Ta2NiPt3 (P-3m1) / ML-DFT-r2SCAN / estimated band gap 0.00 eV